Wherever a method is named below, the value is a machine-learned estimate of what it would give, not a calculation or measurement. Some random noise has been added.

For a dopant-vacancy complex of composition Bi3V in germanium after capturing an interstitial S atom, we find the estimated HSE06 trap binding energy (last interstitial only, all species neutral, positive if trapped) to be 1.55 eV.
For a system consisting of a pair of adjacent defects in Ge comprising an extra vanadium atom between lattice sites and substitutional Sb, the estimated HSE06 pairing energy (isolated neutral defects minus neutral pair, positive if bound) is 0.60 eV.
Estimated HSE06 puts the pair binding strength (energy by which the neutral pair lies below its separate neutral constituents) for one Ni atom in an interstitial position in the first coordination shell of interstitial vanadium in germanium at 1.2 eV.
The entry for substitutional Be on the Si site as a nearest neighbour of an extra W atom between lattice sites in SiGe, ordered as zinc blende (the real alloy is random) (remark: all defects neutral) records the estimated HSE06 defect-pair binding energy as 2.3 eV.
Applied to the defect in Si (Fd-3m) made by adding the Ag_i defect to a single Ge3V defect (remark: all defects neutral), estimated HSE06 gives the interstitial-to-cluster binding energy as about 4.1 eV.
The estimated HSE06 value of the interstitial trapping energy for an extra Co atom between lattice sites bound to the MgV complex in germanium (remark: all defects neutral) is 2.03 eV.
In estimated HSE06, the trapping energy (energy released when the neutral cluster binds one more neutral interstitial) associated with Si (Fd-3m) containing an extra B atom between lattice sites attached to a single In2V defect is 4.69 eV.
The estimated HSE06 data give the binding energy (separated minus paired, all defects neutral) for substitutional Bi on the Ge site with Hf substituting for Si as its nearest neighbour in SiGe (F-43m) as 1.6 eV.
In the case of one Na atom in place of a host Si atom paired with the Pt_i defect at nearest-neighbour distance in silicon, the defect binding energy (pair and separate parts all uncharged, positive means bound) from estimated HSE06 is about 3.05 eV.
For a single W interstitial and Au substituting for Ge side by side in Ge, we find the estimated HSE06 neutral-pair binding energy to be 1.72 eV.
For Zr at an interstitial site paired with substitutional Mn on the Si site at nearest-neighbour distance in silicon, estimated HSE06 gives the binding energy (neutral pair relative to its separate neutral parts, positive if bound) as about 2.2 eV.
Within estimated HSE06, the neutral-pair binding energy (positive when the pair is more stable than its separate neutral parts) for the first-neighbour pair formed by Ba on the Si sublattice and a single Ag interstitial in silicon comes to 2.76 eV.
The full dissociation energy (cost of separating the cluster into a vacancy and individual dopants, all neutral) for the vacancy-dopant cluster SnAl3V in Si (Fd-3m), according to estimated HSE06, is 4.92 eV.
The estimated HSE06 value of the stepwise interstitial binding energy for the complex formed when interstitial Ni joins a single Mg3V defect in silicon (remark: all defects neutral) is 1.45 eV.
